Surrogate-model predictions for known or invented materials:

ML-DFT (r2SCAN) gives HfIrPtZn (space group No. 119) a predicted bandgap energy of 0.00 eV.

ML-r2SCAN+rVV10 with HSE06 band edges predicts that P6/mmm TaB2(0001) on Fdd2 Au2O3(010) (remark: this method failed a lab check) has a φBn of 1.37 eV.

ML-r2SCAN+U gives Ca₂TiVO₆ (space group No. 11) an effective mass of a hole (m*h) of 6.8 m₀.

ML-r2SCAN+rVV10 predicts that double-layer SnBi₂Te₄ (remark: this method failed a lab check) has a W_sep of 0.310 J m⁻².